Estimated by a model fitted to DFT

We ran ML-estimated r2SCAN+rVV10 on a cubic ScPt (110)/orthorhombic barium magnesium fluoride (010) junction (remark: this method failed a lab check: work of separation) and found that its work of separation is 0.64 J m-2.
We ran ML-estimated r2SCAN+rVV10 on a tetragonal zirconium silicon sulfide (001)/kesterite CZTS (100) junction (remark: this method failed a lab check: work of separation) and found that its work of separation is 0.32 J m-2.
When a fcc platinum (111)/tetragonal strontium peroxide (001) junction is calculated with ML-estimated r2SCAN+rVV10 (remark: this method failed a lab check: work of separation), the work of separation is 0.84 J m-2.
We ran ML-estimated r2SCAN+rVV10 on a body-centered tetragonal indium (101)/perovskite calcium stannate (010) junction (remark: this method failed a lab check: work of separation) and found that its work of separation is 1.14 J m-2.
We ran ML-estimated r2SCAN+rVV10 on a tetragonal barium peroxide (001)/cubic rubidium oxide (110) junction and found that its work of separation is 0.5 J m-2.
When a tetragonal Nb5Te4 (100)/rhombohedral Bi3Se4 (0001) junction is calculated with ML-estimated r2SCAN+rVV10, the work of separation is 0.53 J m-2.
When a hexagonal ruthenium (10-11)/cubic ScPtSb (110) junction is calculated with ML-estimated r2SCAN+rVV10 (remark: this method failed a lab check: work of separation), the work of separation is 3.46 J m-2.
We ran ML-estimated r2SCAN+rVV10 on a β-PbF2 (111)/monoclinic XeF3 (10-1) junction and found that its work of separation is 0.26 J m-2.
When scandium (0001)/strontium molybdate (001) is calculated with ML-estimated r2SCAN+rVV10 (remark: this method failed a lab check: a work of adhesion's change between two substrates), the work of separation is 2.73 J m-2.
When Fm-3m Pd(100) on Pnnm CaBr2(010) is calculated with ML-estimated r2SCAN+rVV10 (remark: this method failed a lab check: work of separation), the work of separation is 0.84 J m-2.
When a cubic LaRh2 (110)/bcc molybdenum (100) junction is calculated with ML-estimated r2SCAN+rVV10, the work of separation is 4.32 J m-2.
We ran ML-estimated r2SCAN+rVV10 on a tetragonal Sr2Nb5O9 (001)/rhombohedral Ba2PCl (10-14) junction (remark: this method failed a lab check: work of separation) and found that its work of separation is 0.91 J m-2.
We ran ML-estimated r2SCAN+rVV10 on tantalum (110)/B-terminated scandium diboride (0001) (remark: this method has passed no lab check, and failed one on pairs that react) and found that its work of separation is 7.71 J m-2.
When an α-Pa (101)/cubic iridium (110) junction is calculated with ML-estimated r2SCAN+rVV10, the work of separation is 6.73 J m-2.
We ran ML-estimated r2SCAN+rVV10 on an orthorhombic dimolybdenum carbide (101)/α-SrBr2 (100) junction (remark: this method failed a lab check: work of separation) and found that its work of separation is 1.09 J m-2.
We ran ML-estimated r2SCAN+rVV10 on a hexagonal cadmium selenide (10-10)/orthorhombic AlO2H (100) junction and found that its work of separation is 0.32 J m-2.
We ran ML-estimated r2SCAN+rVV10 on a chalcopyrite silver gallium telluride (110)/tin selenide (100) (Pnma) junction and found that its work of separation is 0.29 J m-2.
When a L12 NbIr3 (100)/orthorhombic antimony selenide (100) junction is calculated with ML-estimated r2SCAN+rVV10 (remark: this method failed a lab check: work of separation), the work of separation is 2.86 J m-2.
When a kesterite CZTS (001)/cubic zinc sulfide (100) junction is calculated with ML-estimated r2SCAN+rVV10, the work of separation is 1.43 J m-2.
We ran ML-estimated r2SCAN+rVV10 on a tetragonal molybdenum dioxide (100)/hexagonal molybdenum ditelluride (0001) junction (remark: this method failed a lab check: work of separation) and found that its work of separation is 0.29 J m-2.
We ran ML-estimated r2SCAN+rVV10 on a cubic Pd13Te3 (100)/sodalite-type tetracalcium trialuminate (100) junction (remark: this method failed a lab check: work of separation) and found that its work of separation is 1.18 J m-2.
When I4/mmm Pt2Si(100) on P-62m Pd2Si(10-10) is calculated with ML-estimated r2SCAN+rVV10, the work of separation is 3.02 J m-2.
When a fcc platinum (111)/rhombohedral barium hexafluorosilicate (11-20) junction is calculated with ML-estimated r2SCAN+rVV10 (remark: this method failed a lab check: work of separation), the work of separation is 0.4 J m-2.
When a tetragonal niobium tetratelluride (100)/ε-Cu15Si4 (100) junction is calculated with ML-estimated r2SCAN+rVV10, the work of separation is 1.22 J m-2.